Rough figures, taken from calculations and perturbed at random

Q: What does approximate DFT-HSE06 give for the Zr_Hf-Ca_Hf complex in monoclinic HfO2 (P21/c) (remark: the host may rearrange around Ca_Hf–Zr_Hf(0); the host may rearrange around Ca_Hf(0))?
A: The binding energy (Ca_Hf^0 + Zr_Hf^0 -> (Ca_Hf-Zr_Hf)^0, > 0 is attractive) is 0.06 eV.

Q: What does approximate DFT-HSE06 give for the O_N-C_N complex in Si2N2O (Cmc21) (remark: C_N–O_N(0) has rearranged away from the named sites)?
A: The binding energy (Fermi energy at mid-gap, > 0 is attractive) is 1.09 eV.

Q: What does approximate DFT-HSE06 give for the Li_i-N_O complex in α-quartz SiO2 (P3221)?
A: The binding energy (N_O^0 + Li_i^+1 -> (N_O-Li_i)^+1, > 0 is attractive) is 0.31 eV.

Q: What does approximate DFT-HSE06 give for the V_O-Al_La complex in hexagonal La2O3 (P-3m1)?
A: The binding energy (Al_La^0 + V_O^+1 -> (Al_La-V_O)^+1, > 0 is attractive) is 0.06 eV.

Task: estimate the approximate DFT-HSE06 result for N on C's site next to S on C's site in C (Fd-3m).
Answer: binding energy (Fermi energy at the valence band edge, > 0 is attractive) -2.18 eV

Task: estimate the approximate DFT-HSE06 result for the Li_i-Be_Ga complex in β-Ga2O3.
Answer: binding energy (Be_Ga^0 + Li_i^+1 -> (Be_Ga-Li_i)^+1, > 0 is attractive) 0.44 eV

Q: What does approximate DFT-HSE06 give for the Si_Al-Cl_O complex in alpha-Al2O3 (remark: Cl_O–Si_Al(-2) has rearranged away from the named sites; the host may rearrange around Cl_O–Si_Al(-2); the host may rearrange around Cl_O(-1); some electrons of Si_Al(-3) may be the host's own)?
A: The binding energy (Fermi energy at the conduction band edge, > 0 is attractive) is 1.45 eV.

Q: What does approximate DFT-HSE06 give for the V_Al-Be_Al complex in AlAs (remark: the host may rearrange around Be_Al–v_Al(0); Be_Al–v_Al can rearrange into a lower defect; v_Al(+1) can rearrange into a lower defect; v_Al can rearrange into a lower defect)?
A: The binding energy (Fermi energy at the valence band edge, > 0 is attractive) is 0.83 eV.

Task: estimate the approximate DFT-HSE06 result for a vacancy of N next to interstitial H in wurtzite GaN (P63mc) (remark: the atom fills the vacancy).
Answer: binding energy (Fermi energy at the valence band edge, > 0 is attractive) -0.11 eV

Task: estimate the approximate DFT-HSE06 result for the V_Zr-Ge_Zr complex in baddeleyite (ZrO2) (remark: the host may rearrange around Ge_Zr–v_Zr(0); the host may rearrange around v_Zr(0); v_Zr can rearrange into a lower defect).
Answer: binding energy (neutral defects, > 0 is attractive) 0.23 eV

Task: estimate the approximate DFT-HSE06 result for the O_i-V_Ge complex in zincblende SiGe (F-43m) (long-range-ordered alloy) (remark: v_Ge–O_i(-2) can rearrange into a lower defect; the host may rearrange around v_Ge–O_i(-2); v_Ge–O_i can rearrange into a lower defect; v_Ge(-2) can rearrange into a lower defect).
Answer: binding energy (V_Ge^-2 + O_i^0 -> (V_Ge-O_i)^-2, > 0 is attractive) 2.2 eV

Task: estimate the approximate DFT-HSE06 result for Si on Ge's site next to a vacancy of Ge in rutile GeO2 (P42/mnm) (remark: Si_Ge–v_Ge can rearrange into a lower defect; v_Ge can rearrange into a lower defect).
Answer: binding energy (Si_Ge^0 + V_Ge^-3 -> (Si_Ge-V_Ge)^-3, > 0 is attractive) 0.2 eV